These notes report only estimates from a machine-learned model of what the named methods would give, not calculations or measurements. Some random noise has been added.

The ML-predicted r2SCAN functional places the film-substrate work of separation (including relaxation, with the impurity remaining on the surface where it is more stable) for the Sb(0001)/monazite-type LaPO4(010) junction incorporating 5.4 atoms of S per square nanometre (remark: not checked against measurements) at 0.1 J/m2.
This section concerns Sn occupying one Ge site as a nearest neighbour of a single Al interstitial in SiGe, ordered as zinc blende (the real alloy is random) (remark: all defects neutral), whose defect-pair binding energy in ML-predicted HSE06 is 0.2 eV.
For a system consisting of Ge (Fd-3m) containing interstitial Mn attached to a cluster of two Te substituted next to a vacancy (remark: all defects neutral), the ML-predicted HSE06 binding energy of the added interstitial is about 2.4 eV.
The value we adopt for the ML-predicted HSE06 total complex binding energy (summed formation energies of the neutral constituents minus that of the neutral cluster) of a single TeBe2V defect in silicon is about 6.2 eV.
[ML-predicted HSE06] The vacancy-dopant cluster binding energy (amount by which the neutral cluster lies below all its isolated neutral parts) for the vacancy-centred In2MgV cluster in Si (Fd-3m) is 5.53 eV.
Evaluating the relaxed separation energy per unit area for Ni(001) on SrO-ended cubic perovskite-type SrTiO3(001) with O at an areal density of 4.0 nm^-2 where the two meet (remark: not checked against measurements) with ML-predicted r2SCAN gives 0.7 J/m².
With exchange and correlation described by ML-predicted r2SCAN, the segregation energy (energy change on moving the dopant from inside the semiconductor to its most stable interface site) for Al occupying one Ge site where Pt3Sn (relaxed from COD 1523555) meets Ge(001) (remark: an idealized interface) is -1.5 eV.
Property: neutral-state binding energy; system: a pair of adjacent defects in 3C-SiC comprising Ge occupying one Si site and F at a site normally held by C; ML-predicted HSE06 value: 1.47 eV.
When the 1NN complex of one Ru atom in an interstitial position with a single La atom replacing Si in SiC (F-43m) (remark: all defects neutral) is treated with ML-predicted HSE06, the defect-defect binding energy is 2.79 eV.
